At the ML-HSE06 level, ZnSe(10-12) (P3₂21, trigonal) (from the bulk band edges) shows a valence band maximum below the vacuum level of 6.24 eV. At the ML-HSE06 level, the (502) surface of Fe2Br3Cl3O18 (Pbca) (from the bulk band edges) shows a valence band maximum below the vacuum level of 9.39 eV. According to ML-r2SCAN, Hf₂GeO₆(111) (Pbcn, orthorhombic) (from the bulk band edges) has a valence band maximum below the vacuum level of 7.65 eV. At the ML-HSE06 level, AgGaC₂O₆(10-10) (R-3, rhombohedral) (from the bulk band edges) shows a valence band maximum below the vacuum level of 8.14 eV. At the ML-HSE06 level, PdS₂(101) (Ibam, orthorhombic) (from the bulk band edges) shows a valence band maximum below the vacuum level of 5.93 eV. At the ML-HSE06 level, C₄H₁₄ClErO₉(111) (C2/c, monoclinic) (from the bulk band edges) (remark: 4f levels left out) shows a valence band maximum below the vacuum level of 7.65 eV. At the ML-HSE06 level, the (100) surface of V2MoO8 (Pmn21) (from the bulk band edges) shows a valence band maximum below the vacuum level of 9.06 eV. At the ML-r2SCAN level, Tb₂O₃(100) (I-4m2, tetragonal) (from the bulk band edges) (remark: 4f levels left out) shows a valence band maximum below the vacuum level of 5.20 eV. According to ML-HSE06, Sr₂Si(100) (Pnma, orthorhombic) (from the bulk band edges) has a valence band maximum below the vacuum level of 2.31 eV. At the ML-r2SCAN level, ZnF₂(111) (C2/c, monoclinic) (from the bulk band edges) shows a valence band maximum below the vacuum level of 9.03 eV. According to ML-r2SCAN+rVV10, the (100) surface of RhF5 (C2/c) (from the bulk band edges) has a valence band maximum below the vacuum level of 9.16 eV. According to ML-HSE06, the (10-11) surface of MnGaIO6 (P-31c) (from the bulk band edges) has a valence band maximum below the vacuum level of 7.88 eV. At the ML-HSE06 level, the (001) surface of AlF3 (Pnma) (from the bulk band edges) shows a valence band maximum below the vacuum level of 12.06 eV. According to ML-r2SCAN+rVV10, ZnCaSrSbP(110) (Cmc2₁, orthorhombic) (from the bulk band edges) has a valence band maximum below the vacuum level of 3.05 eV. At the ML-HSE06 level, the (001) surface of C12H22CaO14 (C2) (from the bulk band edges) shows a valence band maximum below the vacuum level of 6.88 eV. According to ML-HSE06, Be₃CdTe₄(110) (I-42m, tetragonal) (from the bulk band edges) has a valence band maximum below the vacuum level of 5.60 eV. According to ML-r2SCAN, VBeCsS₃(101) (Cmcm, orthorhombic) (from the bulk band edges) has a valence band maximum below the vacuum level of 4.32 eV. According to ML-r2SCAN+U, TiLu₂O₅(001) (Cmcm, orthorhombic) (from the bulk band edges) has a valence band maximum below the vacuum level of 5.09 eV. At the ML-r2SCAN level, La₂SrO₄(100) (Pnma, orthorhombic) (from the bulk band edges) shows a valence band maximum below the vacuum level of 3.97 eV. At the ML-r2SCAN level, the (100) surface of DyAgS2 (I41md) (from the bulk band edges) (remark: 4f levels left out) shows a valence band maximum below the vacuum level of 4.92 eV. According to ML-r2SCAN, the (01-18) surface of LuAuO2 (R-3m) (from the bulk band edges) has a valence band maximum below the vacuum level of 4.93 eV. According to ML-r2SCAN, GaMn₂CuS₄(110) (I-42m, tetragonal) (from the bulk band edges) has a valence band maximum below the vacuum level of 5.72 eV. At the ML-HSE06 level, Al₂GeSe(001) (P-4m2, tetragonal) (from the bulk band edges) shows a valence band maximum below the vacuum level of 5.72 eV. At the ML-HSE06 level, CdBrF(301) (P2₁/m, monoclinic) (from the bulk band edges) shows a valence band maximum below the vacuum level of 7.94 eV.